Surrogate-model predictions

[ML-estimated r²SCAN+rVV10] LaAlO3(11-20) [R-3c] on CuInO2(01-12) [R-3m]: work of separation (WoS) = 1.24 J m⁻²
[ML-estimated r²SCAN+rVV10] MgO(100) [Fm-3m] on SrNiF6(11-20) [R-3m]: work of separation (WoS) = 1 J m⁻²
[ML-estimated r²SCAN+rVV10] ThN(100) [Fm-3m] on YAg(111) [Pm-3m]: work of separation (WoS) = 1.88 J m⁻²
[ML-estimated r²SCAN+rVV10] SrNbO3(010) [Pnma] on Ag2SO4(011) [Fddd] (remark: this method failed a lab check: work of separation): work of separation (WoS) = 1.72 J m⁻²
[ML-estimated r²SCAN+rVV10] Cr2O3(0001) [R-3c] on CaCd2As2(0001) [P-3m1]: work of separation (WoS) = 1.22 J m⁻²
[ML-estimated r²SCAN+rVV10] R-3c Ni3C(01-12) on R-3m KErTe2(10-14) (remark: this method failed a lab check: work of separation): work of separation (WoS) = 1.87 J m⁻²
[ML-estimated r²SCAN+rVV10] I4/mcm W2B(101) on Pnma SrNbO3(010): work of separation (WoS) = 3.5 J m⁻²
[ML-estimated r²SCAN+rVV10] Ba2MgWO6(100) [Fm-3m] on Co3O4(100) [Fd-3m]: work of separation (WoS) = 2.48 J m⁻²